Surrogate-model predictions

When the Sc_Si-N_i complex in 4H-SiC is calculated with ML-predicted HSE06, the binding energy of the neutral pair is 1.69 eV. We ran ML-HSE06 on Ba on Hf's site next to interstitial O in polar orthorhombic HfO2 (remark: shallow levels aren't counted) and found that its charge transition level (-2/-4) below the conduction band minimum is 3.46 eV.